Rough figures, taken from calculations and perturbed at random

Within approximate HSE06, the yttrium-sulfur pair (YAl–SN) in AlN (aluminum nitride) is found to have a binding energy (positive if they attract) (Fermi level at mid-gap) of -0.4 eV.
Within approximate HSE06, the vacancy-nitrogen pair (VO–NO) in baddeleyite (zirconium dioxide) is found to have a binding energy (positive if they attract) (N_O(-1) + v_O(+1) → N_O–v_O(0)) of 0.63 eV.
The beryllium-aluminum pair (BeB–AlB) in h-boron nitride was studied in approximate HSE06, where its binding energy (positive if they attract) (Al_B(0) + Be_B(-1) → Al_B–Be_B(-1)) equals 0.23 eV.
Within approximate HSE06, La on Hf's site next to La on Zr's site in HfZrO4 (Pc) (an ordered alloy) is found to have a binding energy (positive if they attract) (Fermi level at the conduction band's bottom) of -0.07 eV.
Within approximate HSE06, P on Si's site next to P on Si's site in Si2N2O (Cmc21) is found to have a binding energy (positive if they attract) (P_Si(-1) + P_Si(-1) → P_Si–P_Si(-2)) of -0.1 eV.
The phosphorus-magnesium pair (PC–MgSi) in 4H-silicon carbide (P63mc, no. 186) was studied in approximate HSE06, where its binding energy (positive if they attract) (between neutral defects) equals 3.37 eV.
Within approximate HSE06, a vacancy of O next to interstitial H in rutile SnO2 (P42/mnm) (remark: the atom fills the vacancy) is found to have a binding energy (positive if they attract) (Fermi level at the conduction band's bottom) of 0.64 eV.
Within approximate HSE06, the magnesium-boron pair (MgSi–BSi) in β-silicon nitride (remark: the host may rearrange around B_Si–Mg_Si(+1)) is found to have a binding energy (positive if they attract) (Fermi level at the valence band's top) of 1.29 eV.
The tungsten-strontium pair (WHf–SrHf) in monoclinic hafnia (P21/c, no. 14) was studied in approximate HSE06, where its binding energy (positive if they attract) (Sr_Hf(-2) + W_Hf(0) → Sr_Hf–W_Hf(-2)) equals 0.22 eV.
Within approximate HSE06, Li on Zn's site next to Li on Zn's site in wurtzite ZnO (P63mc) (remark: a level of Li_Zn(0) may be missing; Li_Zn probably holds its hole too weakly here) is found to have a binding energy (positive if they attract) (Li_Zn(-1) + Li_Zn(0) → Li_Zn–Li_Zn(-1)) of 0.38 eV.
Sb on Ge's site next to a vacancy of Ge in rutile GeO2 (P42/mnm) was studied in approximate HSE06 (remark: the host may rearrange around Sb_Ge–v_Ge(+1); v_Ge(0) can rearrange into a lower defect; the host may rearrange around v_Ge(0); v_Ge can rearrange into a lower defect), where its binding energy (positive if they attract) (Sb_Ge(+1) + v_Ge(0) → Sb_Ge–v_Ge(+1)) equals 0.67 eV.
The chlorine-carbon pair (Cl_{i}–C_{Si}) in Si (silicon) was studied in approximate HSE06, where its binding energy (positive if they attract) (Fermi level at the conduction band's bottom) equals 0.34 eV.
Within approximate HSE06, the vacancy-rhenium pair (VS–ReW) in 2H-tungsten disulfide (P63/mmc, no. 194) (remark: the donor level of Re_W is probably too deep) is found to have a binding energy (positive if they attract) (Re_W(0) + v_S(0) → Re_W–v_S(0)) of 1.09 eV.